Estimated by a model fitted to DFT

Within ML-estimated HSE06, a P atom occupying a Ge site next to a Fe interstitial in α-quartz GeO2 (P3121) is found to have a binding energy evaluated at the conduction band's bottom of 1.01 eV. The nearest-neighbour pair of the Cu_i defect and the Al monovacancy in α-Al2O3 was studied in ML-predicted HSE06 (remark: shallow levels aren't counted), where its -1/-2 ionization level above the VBM equals 4.08 eV. A complex of Zr substituting for Si and interstitial Fe in diamond cubic Si (Fd-3m) was studied in estimated HSE06, where its binding energy (positive if they attract) (Fermi level at the conduction band's bottom) equals 0.24 eV. W substituting for Ti beside an Al atom occupying a Ti site in anatase TiO2 (I41/amd) was studied in estimated HSE06 (remark: shallow levels aren't counted), where its energy of the +3/+2 transition below the conduction band bottom equals 3.15 eV. Fe in place of one Ga atom next to substitutional Ti on the Ga sublattice in beta-Ga2O3 (C2/m) was studied in ML-estimated HSE06, where its energy released by the reaction Fe_Ga(0) + Ti_Ga(+1) → Fe_Ga–Ti_Ga(+1) equals 0.05 eV. Within estimated HSE06, lithium in place of one silicon atom next to interstitial hydrogen in β-Si3N4 is found to have a binding energy of the complex formed via Li_Si(0) + H_i(+1) → Li_Si–H_i(+1) of 1.27 eV. Within ML-estimated HSE06, a complex of Fe replacing a Sn atom and interstitial K in rutile SnO2 is found to have a binding energy (positive if they attract) (Fe_Sn(0) + K_i(+1) → Fe_Sn–K_i(+1)) of 0.23 eV. In in place of one La atom beside Fe at a La site in hexagonal La2O3 was studied in surrogate HSE06 (remark: shallow levels aren't counted), where its +1/0 ionization level above the VBM equals 0.97 eV. Within ML-predicted HSE06, a complex of Si occupying one P site and the Cd_In substitutional defect at nearest-neighbour separation in zinc-blende InP (F-43m) (remark: shallow levels aren't counted) is found to have a transition level above valence band (0/-1) of 0.18 eV. Co interstitial carrying total charge +2 in ZrO2 (tetragonal) was studied in estimated r2SCAN, where its kinetic barrier to long-range diffusion equals 1.83 eV. Within ML-predicted HSE06, a nearest-neighbor pair of F substituting for O and As in place of one Mg atom in MgO (Fm-3m) (remark: shallow levels aren't counted) is found to have a CBM-referenced depth of ε(0/-1) of 0.29 eV. A nearest-neighbor pair of a V_Sb vacancy and substitutional W on the Ga sublattice in zinc-blende GaSb was studied in surrogate HSE06, where its charge-conserving binding energy for W_Ga(+1) + v_Sb(-1) → W_Ga–v_Sb(0) equals 1.1 eV. Ag at a site normally held by C immediately neighbouring Al at a site normally held by C in C (Fd-3m) was studied in ML-predicted HSE06 (remark: shallow levels aren't counted), where its E(-1/-2) − E_VBM equals 3.25 eV. Interstitial F beside interstitial Cr in α-quartz SiO2 (P3221) was studied in ML-estimated HSE06, where its binding energy (positive if they attract) (Cr_i(+2) + F_i(-1) → Cr_i–F_i(+1)) equals 3.08 eV. Within ML-HSE06, the Ag_Ge-Li_i pair in diamond-cubic Ge (Fd-3m) is found to have a binding energy (positive if they attract) (Ag_Ge(-2) + Li_i(+1) → Ag_Ge–Li_i(-1)) of 0.81 eV. Within surrogate HSE06, Ga substituting for Mo next to a H_i interstitial in bulk 2H-MoS2 (remark: shallow levels aren't counted) is found to have a -1/-2 thermodynamic level below the CBM of 0.57 eV. Within surrogate HSE06, Ca on W's site next to Y on W's site in bulk 2H-WS2 (remark: shallow levels aren't counted) is found to have a 0/-1 level, VBM-referenced of 0.47 eV. Within ML-estimated HSE06, a nearest-neighbor pair of Si in place of one Ga atom and substitutional Ge on the Ga sublattice in zinc-blende GaAs is found to have a reaction energy gain for Ge_Ga(+1) + Si_Ga(+1) → Ge_Ga–Si_Ga(+2) of -0.29 eV. Diffusing Ti interstitials [+2] in ZnSe (F-43m) (zinc-blende) was studied in ML-predicted r2SCAN, where its hopping barrier for long-range diffusion equals 1.24 eV. A complex of an interstitial Fe atom and an interstitial C atom at nearest-neighbour separation in monoclinic HfO2 (P21/c) was studied in estimated HSE06, where its energy lowering upon pairing, C_i(-3) + Fe_i(0) → C_i–Fe_i(-3) equals 0.89 eV. A single Ba atom replacing Zn in the first coordination shell of the Zr_Ga substitutional defect in InGaZnO4 (P2/m) (an ordered alloy) was studied in ML-HSE06, where its fixed-charge binding energy (q = +2) equals -0.06 eV. Ga_Al + V_Al complex, q = -3 in AlAs (zinc-blende) was studied in surrogate r2SCAN, where its migration enthalpy equals 1.92 eV. The Be interstitial and In at a site normally held by W on neighbouring sites in 2H-WSe2 was studied in estimated HSE06, where its complex binding energy with E_F at the conduction band's bottom equals 1.08 eV. A Sc atom occupying a B site beside a C atom occupying a B site in cubic BN was studied in ML-HSE06 (remark: shallow levels aren't counted), where its transition level above valence band (+1/-1) equals 4.78 eV. The Ca-on-Zr substitution and a single Ta atom replacing Si on neighbouring sites in zircon-type ZrSiO4 was studied in ML-predicted HSE06 (remark: shallow levels aren't counted), where its -2/-3 thermodynamic level (from VBM) equals 6.2 eV. Within surrogate HSE06, a complex of carbon substituting for calcium and interstitial hydrogen in cubic CaF2 is found to have a binding energy of the pair in charge state -4 of 1.7 eV. Within ML-estimated HSE06, Hf on Ga's site next to Li on Ga's site in wurtzite GaN is found to have a binding energy with the Fermi level at mid-gap of 1.19 eV. Within ML-HSE06, the Ga_O-Na_Y pair in cubic Y2O3 (Ia-3) is found to have a neutral-state association energy of 5.78 eV. Within estimated HSE06, the 1NN complex of a single Cl atom replacing O with Sn on the Sc sublattice in cubic Sc2O3 (Ia-3) (remark: shallow levels aren't counted) is found to have a ε(-1/-2) referenced to the valence band edge of 5.38 eV. The Ga_N-P_Al complex in wurtzite AlN (P63mc) was studied in ML-HSE06, where its binding energy evaluated at the conduction band's bottom equals 1.12 eV. The first-neighbour pair formed by a single F interstitial and Na on the Sn sublattice in romarchite (SnO) was studied in surrogate HSE06, where its binding energy for Na_Sn(-1) + F_i(-1) → Na_Sn–F_i(-2) equals 0.29 eV. Within ML-r2SCAN, migration of interstitial nitrogen in Nb (Im-3m) (bcc) is found to have a migration barrier of 1.41 eV.